Estimates for ideal, clean interfaces

Formula, Functional, Remark, Result
LaNi2(111) on top of Hf2S(0001), ML-estimated r2SCAN+rVV10, -, separation work 2.79 J/m²
Pnma TiB(101) on P4mm PbTiO3(100), ML-estimated r2SCAN+rVV10, this method failed a lab check: work of separation, separation work 3.3 J/m²
CoPt(001) on top of LaRh2(110), ML-estimated r2SCAN+rVV10, -, separation work 3.95 J/m²
Ir(100) on top of ZnGa2O4(100), ML-estimated r2SCAN+rVV10, this method failed a lab check: work of separation, separation work 2.43 J/m²
α-MoB-structured MoB(110)–Be(0001) interface, ML-estimated r2SCAN+rVV10, "this method has passed no lab check, and failed one on pairs that react", ideal work of separation (W_sep) 3.33 J/m²
VNi3(101) on top of SrTl(110), ML-estimated r2SCAN+rVV10, -, separation work 2.83 J/m²
In(101) on top of SrAl4O7(110), ML-estimated r2SCAN+rVV10, this method failed a lab check: work of separation, separation work 1.01 J/m²
CsF(100) on top of AgScO2(01-12), ML-estimated r2SCAN+rVV10, -, separation work 0.62 J/m²
Immm Nb3B4(101) on Fd-3m LaNi2(110), ML-estimated r2SCAN+rVV10, -, separation work 4.07 J/m²
BiOI(001) on top of InGaP2(100) [zincblende (110)], ML-estimated r2SCAN+rVV10, -, separation work 0.27 J/m²
CaHCl(001) on top of CaMoO4(101), ML-estimated r2SCAN+rVV10, -, separation work 0.26 J/m²
CrB4(001) on top of Ta2GaC(0001), ML-estimated r2SCAN+rVV10, -, separation work 5.41 J/m²
TiTe2(0001) on top of GaP(111)A, ML-estimated r2SCAN+rVV10, this method failed a lab check: work of separation, separation work 0.5 J/m²
Dy(10-10) on top of cubic BN(100), ML-estimated r2SCAN+rVV10, this method failed a lab check: work of separation, separation work 4.06 J/m²
I4/mmm TiGa3(001) on I4/mmm Ba2ZrS4(001), ML-estimated r2SCAN+rVV10, this method failed a lab check: work of separation, separation work 1.05 J/m²
Hf2Si(101) on top of MgBe2N2(0001), ML-estimated r2SCAN+rVV10, this method failed a lab check: work of separation, separation work 1.47 J/m²
Pm-3m LaPd3(100) on Fd-3m ZrMo2(100), ML-estimated r2SCAN+rVV10, -, separation work 4.38 J/m²
Fm-3m Rb2TeCl6(100) on R-3m RbSmS2(0001), ML-estimated r2SCAN+rVV10, -, separation work 0.47 J/m²
P63/mmc Ta2AlC(0001) on Pm-3m LuPd(100), ML-estimated r2SCAN+rVV10, -, separation work 3.84 J/m²
NbPd3(001) on top of Sc3InN(100), ML-estimated r2SCAN+rVV10, -, separation work 3.56 J/m²
P42/nmc Nb4O5(100) on Cmcm AgCuS(110), ML-estimated r2SCAN+rVV10, this method failed a lab check: work of separation, separation work 1.98 J/m²
Pm-3m PrB6(111) on Fm-3m YB12(111), ML-estimated r2SCAN+rVV10, -, separation work 3.09 J/m²
Mo2B(211) on top of Bi2OS2(001), ML-estimated r2SCAN+rVV10, this method failed a lab check: work of separation, separation work 2.32 J/m²
NdSe2(100) on top of MgSiAs2(001), ML-estimated r2SCAN+rVV10, -, separation work 0.68 J/m²
RuB2(110) on top of CaF2(110), ML-estimated r2SCAN+rVV10, this method failed a lab check: work of separation, separation work 1.04 J/m²
NdTe(100) on top of PrCd(100), ML-estimated r2SCAN+rVV10, -, separation work 1.41 J/m²
R-3m KErS2(10-11) on Pnma Sb2S3(101), ML-estimated r2SCAN+rVV10, -, separation work 0.55 J/m²
Cu(111) on top of NaInSe2(11-20), ML-estimated r2SCAN+rVV10, this method failed a lab check: work of separation, separation work 1.32 J/m²
Zr5Te4(110) on top of NbAu2(10-10), ML-estimated r2SCAN+rVV10, -, separation work 2.16 J/m²
MoP(10-11) on top of TaB(111), ML-estimated r2SCAN+rVV10, -, separation work 4.24 J/m²
Fd-3m Bi2Ir2O7(110) on P63/m Nb3Te4(10-10), ML-estimated r2SCAN+rVV10, -, separation work 1.93 J/m²
Tl2O(0001) on top of MgH2(100), ML-estimated r2SCAN+rVV10, -, separation work 0.23 J/m²